Estimated by a model fitted to DFT

Na(110) on top of Y-ended YB2(11−21) by surrogate r2SCAN+rVV10 (remark: this method has passed no lab check, and failed one on pairs that react) => work of separation 0.79 J/m²
LaZn5(11-21)/V3S(101) by surrogate r2SCAN+rVV10 => work of separation 2.97 J/m²
LaPb3(111)/BAs(111)A by surrogate r2SCAN+rVV10 (remark: this method failed a lab check: work of separation) => work of separation 1.78 J/m²
Nb3Ge(100)/bcc W(100) by surrogate r2SCAN+rVV10 => work of separation 5.7 J/m²
TaNi2(112)/Pd7Se4(010) by surrogate r2SCAN+rVV10 => work of separation 4.18 J/m²
Ag(110)/BaCu4S3(011) by surrogate r2SCAN+rVV10 (remark: this method failed a lab check: work of separation) => work of separation 1.14 J/m²
CuZn(110) on top of Zr-ended SrZrO3(101) by surrogate r2SCAN+rVV10 (remark: this method failed a lab check: a work of adhesion's change between two substrates) => work of separation 1.11 J/m²
Fm-3m NdTe(100) on F-43m CdSe(110) by surrogate r2SCAN+rVV10 (remark: this method failed a lab check: work of separation) => work of separation 0.74 J/m²
CuGaSe2(110)/GdGaO3(100) by surrogate r2SCAN+rVV10 => work of separation 1.22 J/m²
ErSb(100)/NdGa2(10-11) by surrogate r2SCAN+rVV10 => work of separation 1.43 J/m²
fcc Co(100)/Ti2Se(100) by surrogate r2SCAN+rVV10 => work of separation 4.16 J/m²
SrF2(111)/BaSnF6(11-20) by surrogate r2SCAN+rVV10 => work of separation 0.58 J/m²
PrPt2(111)/In6WO12(0001) by surrogate r2SCAN+rVV10 (remark: this method failed a lab check: work of separation) => work of separation 2.45 J/m²
CaAg(111)/Os(0001) by surrogate r2SCAN+rVV10 => work of separation 2.92 J/m²
Ta(110) on Si-ended W5Si3(110) (W5Si3 structure) by surrogate r2SCAN+rVV10 (remark: this method has passed no lab check, and failed one on pairs that react) => work of separation 4.45 J/m²
Sr(001) on TaN-ended TaN(11−21) (ε-TaN structure) by surrogate r2SCAN+rVV10 (remark: this method has passed no lab check, and failed one on pairs that react) => work of separation 1.87 J/m²